crystal & symmetry & system & method & diffusion energy barrier [eV] \\
\hline
GaCu$_{2}$Pd$_{5}$ & P4/mmm & Pd$_\text{i}$ diffusion, path: the easiest & ML-r²SCAN on a learned potential's paths & 0.29 \\